Output of a DFT surrogate for possibly hypothetical materials

[ML-r2SCAN+U] triclinic HfNi3BiSbP6O24 [P1]: DOS effective mass m*_DOS (holes) = 8.0 m_e
[ML-r2SCAN] hexagonal Mg6CrAs5 [P63/mcm]: DOS effective mass m*_DOS (holes) = 2.36 m_e
[ML-r2SCAN+rVV10] monoclinic silver tetrafluoroaurate [C2/c]: DOS effective mass m*_DOS (holes) = 6.8 m_e
[ML-r2SCAN] trigonal CsLa(SeO4)2 [P-3]: DOS effective mass m*_DOS (holes) = 14.1 m_e
[ML-r2SCAN+rVV10] rhombohedral TlMgSeBr [R-3m]: DOS effective mass m*_DOS (holes) = 1.58 m_e
[ML-r2SCAN] cubic LaAlSe3 [Pm-3m]: DOS effective mass m*_DOS (holes) = 1.72 m_e
[ML-r2SCAN+rVV10] triclinic La4In2Se6S3 [P-1]: DOS effective mass m*_DOS (holes) = 1.41 m_e
[ML-r2SCAN] tetragonal NaMg2YSe4 [I-42m]: DOS effective mass m*_DOS (holes) = 2.28 m_e